Surrogate-model predictions

## baddeleyite-type hafnium oxide, cadmium-carbon pair (Cd_Hf–C_O)
ML-estimated HSE results
remark: shallow levels aren't counted
(4-/3-) thermodynamic transition level above the valence band edge: 3.81 eV

## β-silicon carbide, tin-magnesium pair (Sn_Si–Mg_C)
ML-predicted HSE results
remark: shallow levels aren't counted
(0/1+) thermodynamic transition level above the valence band edge: 0.95 eV

## sinoite (disilicon dinitride oxide), scandium-carbon pair (Sc_Si–C_N)
estimated HSE results
remark: shallow levels aren't counted
(2-/1-) thermodynamic transition level above the valence band edge: 3.71 eV

## C-type scandium oxide, zinc-germanium pair (Zn_Sc–Ge_Sc)
ML-estimated HSE results
remark: shallow levels aren't counted
(4-/2-) thermodynamic transition level above the valence band edge: 5.67 eV

## ZB gallium arsenide, potassium-arsenic pair (K_i–As_Ga)
surrogate HSE results
remark: shallow levels aren't counted
(1+/2+) thermodynamic transition level above the valence band edge: 0.25 eV

## C-type yttrium oxide, sulfur-nitrogen pair (S_O–N_O)
ML-HSE results
remark: shallow levels aren't counted
(3+/4+) thermodynamic transition level above the valence band edge: 1.09 eV

## c-silicon, copper-sulfur pair (Cu_i–S_Si)
surrogate HSE results
remark: shallow levels aren't counted
(0/1+) thermodynamic transition level above the valence band edge: 0.83 eV

## alpha-quartz silica (P3221, no. 154), silicon-fluorine pair (Si_i–F_O)
ML-HSE results
remark: shallow levels aren't counted
(2-/1-) thermodynamic transition level above the valence band edge: 7.56 eV